These calculated values have been blurred a little, so none is exact.

Within approximate r²SCAN+rVV10 with HSE06 band edges, the conduction offset (film less substrate) for Pnma Cs2S(001) on Pna21 BiInO3(100) comes to about 0.42 eV.
System: the BN(110) (F-43m)/Bi2S3(100) (Pnma) heterojunction; functional: approximate r²SCAN+rVV10 with HSE06 band edges; conduction offset (film less substrate): 2.83 eV.
With exchange and correlation described by approximate r²SCAN+rVV10 with HSE06 band edges, the conduction offset (film less substrate) for the SiO2(100) (I-42d)/ScAlO3(100) (Pnma) heterojunction is -0.70 eV.
Method: approximate r²SCAN+rVV10 with HSE06 band edges; property: conduction offset (film less substrate); structure: the LaYO3(100) (Pnma)/Ba2ZnN2(001) (I4/mmm) heterojunction; value: 2.42 eV.
For the conduction offset (film less substrate) of the MgF2(101) (P42/mnm)/Te2O5(001) (P21) heterojunction, approximate r²SCAN+rVV10 with HSE06 band edges yields about 3.8 eV.
For reference, the approximate r²SCAN+rVV10 with HSE06 band edges conduction offset (film less substrate) for F-43m AlP(100) on P-4m2 InGaAs2(001) [zincblende (100)] is 1.2 eV.
When the Sb2Te2Se(0001) (R-3m)/La2Zr2O7(110) (Fd-3m) heterojunction is treated with approximate r²SCAN+rVV10 with HSE06 band edges, the conduction offset (film less substrate) is about -3.34 eV.
Approximate r²SCAN+rVV10 with HSE06 band edges conduction offset (film less substrate) for Fd-3m ZnAl2O4(111) on Pmc21 ScAlN2(100) [wurtzite (11-20)]: -0.87 eV.
Using approximate r²SCAN+rVV10 with HSE06 band edges, we find that the conduction offset (film less substrate) for the SnO2(110) (P42/mnm)/CdSe(110) (F-43m) heterojunction is -0.35 eV.
Approximate r²SCAN+rVV10 with HSE06 band edges puts the conduction offset (film less substrate) for the BaTiF6(01-12) (R-3m)/CdSnAs2(110) (I-42d) heterojunction at about 0.72 eV.
We consider the OsAl2(001) (I4/mmm)/ZnSe(110) (F-43m) heterojunction, for which the approximate r²SCAN+rVV10 with HSE06 band edges conduction offset (film less substrate) is -0.7 eV.
